ML-r2SCAN on a learned potential's paths gives V$_{\mathrm{N}}$ migration in N28 Ru1 Sc9 Zr15 (space group C2/m, No. 12) (path: the easiest) a migration energy of 2.53 eV.
ML-r2SCAN+U+rVV10 gives SnN$_4$O$_4$·4H$_2$O (space group C2/c, No. 15) a ΔE$_f$ of -0.77 eV atom⁻¹.
ML-HSE predicts that a zirconium-on-tellurium substitution in Cu2 S2 Si1 Te1 (space group Imm2, No. 44) (remark: further charges may be stable) has an acceptor ionization energy (0/−) of 0.78 eV.
ML-r2SCAN+rVV10 gives NdSc2ZnIn2N3 (space group C2) (remark: 4f levels left out) a predicted E$_g$ of 0.00 eV.
ML-r2SCAN+rVV10 predicts that Fm-3m K2Pt(111) on Fdd2 PdF4(110) (remark: this method failed a lab check) has a work of separation W$_{sep}$ of 2.56 J/m^2.
ML-r2SCAN+rVV10 with HSE06 band edges gives Sn(100) on GeO2(100) (rutile structure) an n-SBH of -0.30 eV.
ML-r2SCAN+rVV10 gives B2 F8 Zn1 (space group C2/m, No. 12) an electron effective mass m* of 0.76 mₑ.
ML-r²SCAN gives As4 Cu2 O11 (space group C2/c, No. 15) an electronic contribution to the dielectric constant from r2SCAN of 4.43.
ML-r2SCAN+rVV10 with HSE06 band edges gives the orthorhombic GaO$_2$H(100)/scheelite-type HfGeO$_4$(001) interface an E$_v$(GaO$_2$H) - E$_v$(HfGeO$_4$) of -0.10 eV.
ML-r2SCAN+rVV10 gives dilute-limit Pt incorporation in C (space group P6$_3$/mmc, No. 194) a solution energy relative to the elemental solute of 5.94 eV.
ML-HSE predicts that In1 Na1 O4 Zn2 (space group R-3m, No. 166) has a ΔE$_f$ of -1.57 eV atom⁻¹.
an ML model of a learned potential gives amorphous Al44Y28Ta15Sb13 oxide a dens. of 4.80 g/cc.
ML-r²SCAN predicts that Sc16Al2ZnIr2Pt5 (space group R-3m) has a ΔE$_f$ of -0.84 eV atom⁻¹.
ML-r2SCAN+rVV10 with HSE06 band edges gives Pd(001) on Li-ended LiAlO2(101) (γ-LiAlO2 structure) an n-SBH of 3.20 eV.
ML-r²SCAN gives the Ca3 Cu1 La1 (110) surface (space group I4mm, No. 107) a work function Φ of 2.81 eV.
ML-r2SCAN+rVV10 predicts that the Ni1 S6 Sb2 Sn1 (10-14) surface (space group R3, No. 146) has a surface energy γ of 0.36 J/m^2.